# ML estimates for materials that may not exist

When SbH3S2O4F6 (space group No. 9) is calculated with ML-r2SCAN+rVV10, the electron band mass is 4.8 m_e.
We ran ML-r2SCAN+rVV10 on ScPSe4 (space group No. 15) and found that its G-modulus is 10.7 GPa.
When BeZrTe (space group No. 164) is calculated with ML-r2SCAN+rVV10, the predicted energy band gap is 0.00 eV.
We ran ML-r2SCAN+rVV10 on rhombohedral KPrO2(0001) deposited on hexagonal zinc oxide (10-10) (remark: this method failed a lab check) and found that its interfacial work of separation is 0.46 J/m^2.
We ran ML-r2SCAN+rVV10 with HSE06 band edges on the orthorhombic palladium monogermanide (101)/cubic calcium sulfide (100) contact (remark: this method failed a lab check) and found that its φBn is 1.31 eV.
When a (120)-oriented SrYRu2O6 surface (space group No. 31) is calculated with ML-r²SCAN, the surface energy is 1.47 J/m^2.
When a zinc(0001)/dititanium nitride (110) (anti-rutile structure) stack is calculated with ML-r2SCAN+rVV10 (remark: this method failed a lab check), the interfacial work of separation is 2.91 J/m^2.
When Ti2CuSnIr (space group No. 71) is calculated with ML-r²SCAN, the compression modulus is 161 GPa.
When a (010)-oriented ScZr3C3N surface (space group No. 6) is calculated with ML-r²SCAN, the surface energy is 1.85 J/m^2.
When Ni2HgAg (space group Fdd2) is calculated with ML-r2SCAN, quasi-harmonic to first order, the direction-averaged linear expansion coefficient αL(300 K) computed with the r2SCAN functional is 18.3 ppm/K.
When orthorhombic distrontium germanide (100) with a tetragonal silver aluminum selenide (103) overlayer is calculated with ML-r2SCAN+rVV10 with HSE06 band edges, the Ev(AgAlSe2) - Ev(Sr2Ge) is -1.54 eV.
We ran ML-r²SCAN on ZnPO3F (space group No. 2) and found that its predicted energy band gap is 4.94 eV.
When P21/m ZrSe3(001) on Pbam PbZrO3(001) is calculated with ML-r2SCAN+rVV10 with HSE06 band edges, the Ev(ZrSe3) - Ev(PbZrO3) is -0.15 eV.
We ran ML-r²SCAN on Co2Ni6Rh (space group No. 12) and found that its bare plasma frequency ωpl is 5.51 eV.
When a gold(001)/magnesium tungstate (010) (wolframite structure) stack is calculated with ML-r2SCAN+rVV10 with HSE06 band edges, the φBn is 1.54 eV.
We ran ML-r²SCAN on Be2Ge2SbAs3 (space group No. 5) and found that its mean κ_lat at 300 K with no phonon–isotope scattering (r2SCAN phonon BTE) is 37 W/(m K).